Predictions of a model fitted to DFT for possibly hypothetical materials (not calculations).

When tetragonal Cd2O16Si7 (P-4b2, No. 117) is calculated with ML-HSE06, the optical dielectric constant is 2.45.
We ran ML-HSE06, on the structure from r²SCAN+U on monoclinic GeH6O6Ra2 (P2_1/c, No. 14) and found that its optical dielectric constant is 2.85.
We ran ML-PBE0 on tetragonal CaNa2Nb4O12 (P4/nbm, No. 125) and found that its optical dielectric constant is 4.36.
When orthorhombic O5SbV (P2_12_12_1, No. 19) is calculated with ML-HSE06, on the structure from r²SCAN, the optical dielectric constant ε∞ calculated with HSE06 is 3.51.